Machine-learning estimates, not calculations

- orthorhombic Zn2SnO4(101) [spinel (111)] with a hexagonal MoTe2(0001) overlayer: ML-r²SCAN+rVV10 interface separation energy 0.59 J m⁻²
- tetragonal CaHCl(001) with a trigonal HfS2(0001) overlayer: ML-r²SCAN+rVV10 interface separation energy 0.23 J m⁻²